Output of a DFT surrogate for known or invented materials

ML-r2SCAN run on Ra(SCN)Cl (P2_1/m) finished: static permittivity = 7.0